Estimates for ideal, clean interfaces

Q: What does ML-estimated r2SCAN+rVV10 give for the MnSb(10-11)/Pd(100) interface?
A: The ideal work of separation is 3.35 J/m².

Task: estimate the ML-estimated r2SCAN+rVV10 result for the Bi3Se4(0001)/SiTe2(01-11) interface.
Answer: ideal work of separation 0.2 J/m²

Task: estimate the ML-estimated r2SCAN+rVV10 result for Fd-3m ZrW2(100) on P42/n Zr3Si(100).
Answer: ideal work of separation 4.7 J/m²

Task: estimate the ML-estimated r2SCAN+rVV10 result for the Zn(0001)/Mg(10-10) interface.
Answer: ideal work of separation 1.32 J/m²

Q: What does ML-estimated r2SCAN+rVV10 give for the Ag(100)/PdAs2(110) interface?
A: The ideal work of separation is 1.59 J/m².

Q: What does ML-estimated r2SCAN+rVV10 give for the AuZn(100)/FeSi(100) interface (remark: this method failed a lab check: work of separation)?
A: The ideal work of separation is 3.43 J/m².

Task: estimate the ML-estimated r2SCAN+rVV10 result for the CaS(100)/ZnGeAs2(100) interface.
Answer: ideal work of separation 0.68 J/m²

Task: estimate the ML-estimated r2SCAN+rVV10 result for P6/mmm NbB2(10-11) on P212121 BaGeO3(001) (remark: this method failed a lab check: work of separation).
Answer: ideal work of separation 0.9 J/m²

Task: estimate the ML-estimated r2SCAN+rVV10 result for the YPt3(100)/Cu3TaTe4(100) interface (remark: this method failed a lab check: work of separation).
Answer: ideal work of separation 1.6 J/m²

Task: estimate the ML-estimated r2SCAN+rVV10 result for the Bi2Te3(0001)/CuCl(100) interface.
Answer: ideal work of separation 0.43 J/m²

Q: What does ML-estimated r2SCAN+rVV10 give for R-3m NaInS2(10-14) on R-3 BiI3(01-12)?
A: The ideal work of separation is 0.35 J/m².

Task: estimate the ML-estimated r2SCAN+rVV10 result for the LaPt2(110)/Sr2Ta2O7(010) interface (remark: this method failed a lab check: work of separation).
Answer: ideal work of separation 1.38 J/m²